# Machine-learning estimates for known or invented materials

Task: estimate the ML-HSE06 with spin–orbit coupling result for In0.1875Al0.8125As0.25Sb0.75/Hg0.125Zn0.375Cd0.5Se0.5625Te0.4375 on InP(001) (remark: this method failed a lab check).
Answer: VBO (In₀.₁₈₇₅Al₀.₈₁₂₅As₀.₂₅Sb₀.₇₅ − Hg₀.₁₂₅Zn₀.₃₇₅Cd₀.₅Se₀.₅₆₂₅Te₀.₄₃₇₅) 0.62 eV

Q: What does ML-HSE06 with spin–orbit coupling give for the Hg₀.₂₅Cd₀.₅₆₂₅Mg₀.₁₈₇₅S–AlAs₁₋ₓSbₓ (x = 0.25) heterointerface on a (001) GaAs substrate (remark: this method failed a lab check)?
A: The VBO (Hg₀.₂₅Cd₀.₅₆₂₅Mg₀.₁₈₇₅S − AlAs₀.₇₅Sb₀.₂₅) is -1.35 eV.